* Nb₂Se₃(101̄) on SrZn₂P₂(0001): ML-r2SCAN+rVV10 with HSE06 band edges (remark: this method failed a lab check) barrier height ΦBn 1.23 eV
* Fe₃C(011) on WO₃(001): ML-r2SCAN+rVV10 with HSE06 band edges (remark: this method failed a lab check) barrier height ΦBn -0.72 eV
* Fd-3m Fe3O4(100) on I41/amd GdVO4(100): ML-r2SCAN+rVV10 with HSE06 band edges (remark: this method failed a lab check; 4f levels left out) barrier height ΦBn 0.64 eV
* Cmcm YGe(001) on Cmcm Ta3N5(001): ML-r2SCAN+rVV10 with HSE06 band edges (remark: this method failed a lab check) barrier height ΦBn 0.20 eV
* WC(101̄0) on CaTiO₃(100): ML-r2SCAN+rVV10 with HSE06 band edges (remark: this method failed a lab check) barrier height ΦBn 0.48 eV
* NdPt₂(110) on HgMgO₂(111̄) (C2/m): ML-r2SCAN+rVV10 with HSE06 band edges (remark: this method failed a lab check; 4f levels left out) barrier height ΦBn 0.50 eV
* Fm-3m Au(111) on P-3m1 HfSe2(0001): ML-r2SCAN+rVV10 with HSE06 band edges (remark: this method failed a lab check) barrier height ΦBn 0.20 eV
* I4/mmm ZrAl3(001) on C2/c Nb2O5(100): ML-r2SCAN+rVV10 with HSE06 band edges (remark: this method failed a lab check) barrier height ΦBn 0.30 eV
* ThN(100) on CrSi₂(101̄0): ML-r2SCAN+rVV10 with HSE06 band edges (remark: this method failed a lab check) barrier height ΦBn 1.12 eV
* Fddd TiGe2(010) on P42/mnm MgSb2O6(001), fit 3: ML-r2SCAN+rVV10 with HSE06 band edges (remark: this method failed a lab check) barrier height ΦBn 0.27 eV
* Cmc21 MoP2(111) on P-3m1 BaMg2As2(0001): ML-r2SCAN+rVV10 with HSE06 band edges (remark: this method failed a lab check) barrier height ΦBn 0.68 eV
* TaB₂(0001) on ferroelectric orthorhombic HfO₂(100): ML-r2SCAN+rVV10 with HSE06 band edges (remark: this method failed a lab check) barrier height ΦBn 1.55 eV
* Fm-3m Ag(100) on F-43m InSb(111)A: ML-r2SCAN+rVV10 with HSE06 band edges (remark: this method failed a lab check) barrier height ΦBn -0.01 eV
* Cmcm Pd3Te2(010) on P-6m2 InSe(0001): ML-r2SCAN+rVV10 with HSE06 band edges (remark: this method failed a lab check) barrier height ΦBn -0.04 eV
* PtIn₂(111) on VFeSb(100): ML-r2SCAN+rVV10 with HSE06 band edges (remark: this method failed a lab check) barrier height ΦBn 0.67 eV
* TiSi₂(010) (Cmcm) on Sm₂O₂Se(011̄1): ML-r2SCAN+rVV10 with HSE06 band edges (remark: this method failed a lab check; 4f levels left out) barrier height ΦBn 0.74 eV
* CaAg(001) on SmSF(001): ML-r2SCAN+rVV10 with HSE06 band edges (remark: this method failed a lab check; 4f levels left out) barrier height ΦBn -0.36 eV
* Ti₃AlN(100) on YOF(0001): ML-r2SCAN+rVV10 with HSE06 band edges (remark: this method failed a lab check) barrier height ΦBn 1.78 eV
* Cr₂AlC(0001) on YNbO₄(010): ML-r2SCAN+rVV10 with HSE06 band edges (remark: this method failed a lab check) barrier height ΦBn 0.86 eV
* Ni₂In₃(101̄0) on ferroelectric orthorhombic HfO₂(110), coincidence cell 3: ML-r2SCAN+rVV10 with HSE06 band edges (remark: this method failed a lab check) barrier height ΦBn 2.29 eV
* Fm-3m Yb(110) on P63/mmc MoSe2(0001): ML-r2SCAN+rVV10 with HSE06 band edges (remark: this method failed a lab check) barrier height ΦBn 0.48 eV
* Hf₂S(0001) on SrS(100): ML-r2SCAN+rVV10 with HSE06 band edges (remark: this method failed a lab check) barrier height ΦBn 0.08 eV
* Cu(111) on La₂O₂Te(102): ML-r2SCAN+rVV10 with HSE06 band edges (remark: this method failed a lab check) barrier height ΦBn 1.62 eV
* Fm-3m YSe(100) on R-3m NaYS2(0001): ML-r2SCAN+rVV10 with HSE06 band edges (remark: this method failed a lab check) barrier height ΦBn 0.53 eV
* Pm-3n Mo3Ga(110) on R-3c AlF3(11-20): ML-r2SCAN+rVV10 with HSE06 band edges (remark: this method failed a lab check) barrier height ΦBn 2.57 eV
* Pnma Ir2Si(010) on Fm-3m Rb2PbCl6(100): ML-r2SCAN+rVV10 with HSE06 band edges (remark: this method failed a lab check) barrier height ΦBn 0.26 eV
* AuZn(110) on SrGa₂Te₄(010): ML-r2SCAN+rVV10 with HSE06 band edges (remark: this method failed a lab check) barrier height ΦBn 0.09 eV
* P-6m2 TaN(10-10) on R-3c Fe2O3(0001): ML-r2SCAN+rVV10 with HSE06 band edges (remark: this method failed a lab check) barrier height ΦBn 1.88 eV
* VB₂(101̄1) on BaCd₂Sb₂(101̄1) (P3̄m1): ML-r2SCAN+rVV10 with HSE06 band edges (remark: this method failed a lab check) barrier height ΦBn 0.18 eV
* Pd₃Sn(110) on Ag₂ZnSnS₄(103): ML-r2SCAN+rVV10 with HSE06 band edges (remark: this method failed a lab check) barrier height ΦBn 0.53 eV
* P63/mmc Ho(10-10) on P-1 In4Sn3O12(001): ML-r2SCAN+rVV10 with HSE06 band edges (remark: this method failed a lab check; 4f levels left out) barrier height ΦBn -0.74 eV
* CuS₂(100) on WO₃(001): ML-r2SCAN+rVV10 with HSE06 band edges (remark: this method failed a lab check) barrier height ΦBn -0.36 eV